Machine-learning estimates, not calculations

A Nb_Hf-K_Hf pair in o-hafnia (space group Pca21, orthorhombic) was studied in ML-predicted DFT-HSE06 (remark: shallow levels aren't counted), where its (2-/0) level relative to the valence band maximum equals 1.57 eV.